Machine-learning estimates, not calculations

ML-HSE06 run on beta-Ga2O3, single Mo atom replacing Ga next to Sc substituting for Ga (remark: shallow levels aren't counted) finished: transition level below conduction band (+3/+2) = 2.84 eV
ML-predicted HSE06 run on 4H-SiC, Cl on C's site next to N on C's site finished: Fermi-level-dependent binding energy at the conduction band's bottom = 0.82 eV